Predictions of a model fitted to DFT for known or invented materials:

* alpha-SmB3O6: ML-DFT (r2SCAN) (remark: without LO-TO splitting) highest zone-center phonon 1458 cm⁻¹
* hexagonal YPt4In4 (P6_3/mmc): ML-DFT (r2SCAN) (remark: without LO-TO splitting) highest zone-center phonon 187 cm⁻¹
* rhombohedral AgMnGa4Se8 (R3m): ML-DFT (r2SCAN) (remark: without LO-TO splitting) highest zone-center phonon 263 cm⁻¹
* hexagonal Cs4Li2Cd2Ga4S11 (P6_3/mmc): ML-r²SCAN+U+rVV10 (remark: without LO-TO splitting) highest zone-center phonon 452 cm⁻¹
* rhombohedral RbHoSe2 (R-3m): ML-r²SCAN+rVV10 (remark: without LO-TO splitting) highest zone-center phonon 183 cm⁻¹
* P2As24O41 (P222): ML-DFT (r2SCAN) (remark: without LO-TO splitting) highest zone-center phonon 1043 cm⁻¹
* monoclinic K2InAs2S7 (C2/m): ML-r²SCAN+rVV10 (remark: without LO-TO splitting) highest zone-center phonon 449 cm⁻¹
* monoclinic Tb2ScAlO6 (P2_1/c): ML-hybrid DFT (HSE06) (remark: without LO-TO splitting) highest zone-center phonon 704 cm⁻¹
* monoclinic Bi3O4I (C2/c): ML-DFT (r2SCAN) (remark: without LO-TO splitting) highest zone-center phonon 618 cm⁻¹
* cubic In15Ga5Sb8P12 (P-43m): ML-DFT (r2SCAN) (remark: without LO-TO splitting) highest zone-center phonon 334 cm⁻¹
* orthorhombic Cu2CdGeP2Se2 (Fmm2): ML-r²SCAN+rVV10 (remark: without LO-TO splitting) highest zone-center phonon 381 cm⁻¹
* orthorhombic Ti3Ta2V4WO20 (Cmm2): ML-r²SCAN+U (remark: without LO-TO splitting) highest zone-center phonon 855 cm⁻¹
* triclinic Ni2FeIrAs6 (P1): ML-r²SCAN+U (remark: without LO-TO splitting) highest zone-center phonon 310 cm⁻¹
* SiVO4F (C2/m): ML-DFT (r2SCAN) (remark: without LO-TO splitting) highest zone-center phonon 1117 cm⁻¹
* orthorhombic Co2TiO5 (Pnma): ML-r²SCANh (remark: without LO-TO splitting) highest zone-center phonon 864 cm⁻¹
* tetragonal SrCr2As2 (I4/mmm): ML-DFT (r2SCAN) (remark: without LO-TO splitting) highest zone-center phonon 257 cm⁻¹
* RaK2TiS4 (I222): ML-DFT (r2SCAN) (remark: without LO-TO splitting) highest zone-center phonon 423 cm⁻¹
* weberite-type La3NbO7 (Pnma): ML-r²SCANh (remark: without LO-TO splitting) highest zone-center phonon 820 cm⁻¹
* rhombohedral Na15Zn5Cl16F24 (R-3m): ML-DFT (r2SCAN) (remark: without LO-TO splitting) highest zone-center phonon 515 cm⁻¹
* Bi2TiO5 (Pnma): ML-hybrid DFT (HSE06) (remark: without LO-TO splitting) highest zone-center phonon 863 cm⁻¹
* Sr3Ta2Zn2Ga (I4/mmm): ML-DFT (r2SCAN) (remark: without LO-TO splitting) highest zone-center phonon 220 cm⁻¹
* cubic TiFeAuSb (F-43m): ML-DFT (r2SCAN) (remark: without LO-TO splitting) highest zone-center phonon 210 cm⁻¹
* orthorhombic Al5As3S3 (Pmm2): ML-DFT (r2SCAN) (remark: without LO-TO splitting) highest zone-center phonon 491 cm⁻¹
* trigonal K5CrCu3BiO8 (P-31m): ML-r²SCAN+U (remark: without LO-TO splitting) highest zone-center phonon 695 cm⁻¹